Surrogate-model predictions

{"formula": "MgO", "sg": "Fm-3m", "case": "F_i interstitial beside sodium in place of one magnesium atom", "xc": "estimated HSE06", "remark": "shallow levels aren't counted", "thermodynamic +1/0 level above the valence band [eV]": 0.12}
{"formula": "anatase (TiO2)", "case": "Mg substituting for Ti next to Te at an O site", "xc": "surrogate HSE06", "remark": "shallow levels aren't counted", "transition level above valence band (+4/+2) [eV]": 1.73}